Surrogate-model predictions

| Formula | Functional | Remark | Ideal work of separation [J m⁻²] |
|---|---|---|---|
| I4/mmm Cs2HgO2(101) on P21/m PbTi3O7(001) | ML-estimated r2SCAN+rVV10 | - | 0.4 |
| film of Ta (110) on MoN-terminated δ-MoN-structured MoN (11−20) | ML-estimated r2SCAN+rVV10 | this method has passed no lab check, and failed one on pairs that react | 4.9 |
| film of TiAl (001) on Fe (100) | ML-estimated r2SCAN+rVV10 | - | 5.7 |
| film of TiAl (101) on MoN (11-20) | ML-estimated r2SCAN+rVV10 | - | 4.9 |
| film of WP2 (010) on CuAl2 (101) | ML-estimated r2SCAN+rVV10 | - | 1.8 |
| Fm-3m Ir(111) on Pm-3n V3Sb(100) | ML-estimated r2SCAN+rVV10 | - | 4.8 |
| Pd(001) on Sr-ended SrZrO3(010) (orthorhombic perovskite structure) | ML-estimated r2SCAN+rVV10 | this method failed a lab check: a work of adhesion's change between two substrates | 1.3 |
| film of Co (0001) on zircon-structured YPO4 (100) | ML-estimated r2SCAN+rVV10 | this method failed a lab check: a work of adhesion's change between two substrates | 0.8 |
| Im-3m Cs(110) on Pnnm RuSb2(110) | ML-estimated r2SCAN+rVV10 | this method failed a lab check: work of separation | 1.1 |
| film of Mg (0001) on fluorite-structured BaF2 (111) | ML-estimated r2SCAN+rVV10 | this method failed a lab check: a work of adhesion's change between two substrates | 0.4 |
| film of hexagonal MoTe2 (0001) on monoclinic HfZrO4 (001) [ferroelectric hafnia (100)] | ML-estimated r2SCAN+rVV10 | - | 0.4 |
| film of Xe (111) on Nb2O5 (100) | ML-estimated r2SCAN+rVV10 | - | 0.2 |
| Fm-3m Rh2P(110) on Fm-3m Ir(110) | ML-estimated r2SCAN+rVV10 | - | 4.6 |
| film of Pd2B (110) on SnS (100) | ML-estimated r2SCAN+rVV10 | this method failed a lab check: work of separation | 1.1 |
| film of TiB2 (10-12) on V3B4 (001) | ML-estimated r2SCAN+rVV10 | - | 5.5 |
| film of Cr (100) on RuTe2 (100) | ML-estimated r2SCAN+rVV10 | this method failed a lab check: work of separation | 1.9 |